Approximate values from a learned model (not simulated directly)

Crystal	Space group	Case	Functional	Remark	Result
Cd₂OTe	I-42d, no. 122	B at an interstitial site (Bᵢ)	an ML model of the study of a defect (r2SCAN, against HSE06's band edges)	further charges may be stable	defect's formation energy in mid-gap, under the growth that favours it 1.3 eV
ScVO4	Cmcm	interstitial H, in the growth that favours it most	ML-r2SCAN with HSE06 band edges	further charges may be stable	formation energy with Fermi level in mid gap -0.1 eV
Sn₃GeO₅	P2₁, no. 4	Li at an interstitial site (Liᵢ)	an ML model of the study of a defect (r2SCAN, against HSE06's band edges)	further charges may be stable	defect's formation energy in mid-gap, under the growth that favours it 1.3 eV
Ta4Co5As5	I-4	C on As's site, in the growth that favours it most	ML-r2SCAN with HSE06 band edges	further charges may be stable	formation energy with Fermi level in mid gap 4.5 eV
NaInTe₂	Fd-3m, no. 227	vacant Te site (Va_Te), in the growth limit that most favours this defect	ML-r2SCAN+rVV10 with HSE06 band edges	further charges may be stable	formation energy with Fermi level in mid gap 0.7 eV
CaAlO(BO₃)	Ccc2, no. 37	substitutional Rh on the Al site (Rh_Al), in the growth limit that most favours this defect	ML-r2SCAN with HSE06 band edges	further charges may be stable	formation energy with Fermi level in mid gap 2.1 eV
K₂HC₂SN₃O₃	Cmcm, no. 63	interstitial N (Nᵢ), in the growth limit that most favours this defect	ML-r2SCAN with HSE06 band edges	further charges may be stable	formation energy with Fermi level in mid gap 3.6 eV
MgS	Fm-3m, no. 225	substitutional Li on the Mg site (Li_Mg)	an ML model of the study of a defect (r2SCAN, against HSE06's band edges, with one trapped carrier's self-interaction removed)	further charges may be stable	defect's formation energy in mid-gap, under the growth that favours it -0.4 eV
ScAlCO	P6₃mc, no. 186	substitutional Zr on the Sc site (Zr_Sc), in the growth limit that most favours this defect	ML-r2SCAN with HSE06 band edges	further charges may be stable	formation energy with Fermi level in mid gap 0.3 eV
Ag₂HgGeTeSe₃	Cm, no. 8	Cl at an interstitial site (Clᵢ)	an ML model of the study of a defect (r2SCAN+rVV10, against HSE06's band edges)	further charges may be stable	defect's formation energy in mid-gap, under the growth that favours it 1.5 eV
Sr₂BiVO₆	Cmc2₁, no. 36	substitutional F on the O site (F_O), in the growth limit that most favours this defect	ML-r2SCAN with HSE06 band edges	further charges may be stable	formation energy with Fermi level in mid gap 0.6 eV
Ba₂FeSbO₆	Fm-3m, no. 225	substitutional C on the O site (C_O), in the growth limit that most favours this defect	ML-r2SCAN with HSE06 band edges	further charges may be stable	formation energy with Fermi level in mid gap 5.4 eV